Q: What does ML-r2SCAN with HSE06's shift give for amorphous Si49Hf29Ta22 oxide (remark: a learned potential made the glass; this method failed a lab check)?
A: The predicted Tauc gap is 5.27 eV.

Task: estimate the ML-r2SCAN with HSE06's shift result for HfO2-Lu2O3-SrO glass (molar ratio 91.8:3.1:5.2) (remark: a learned potential made the glass; this method failed a lab check).
Answer: predicted Tauc gap 5.49 eV